# Learned estimates of DFT results for materials that may not exist (not simulated directly)

## SrWO4 (I41/a)
ML-DFT-r2SCAN results
bulk elastic modulus: 76 GPa